ML estimates for materials that may not exist.

| Crystal | Space group | Functional | Hole mass [m_e] |
|---|---|---|---|
| triclinic NbGeSb$_{11}$Cl$_{2}$O$_{19}$ | P$\bar{1}$ | ML-r2SCAN+rVV10 | 6.3 |
| orthorhombic Mg$_{2}$InSbN$_{4}$ | Pmn2$_{1}$ | ML-r²SCAN | 1.74 |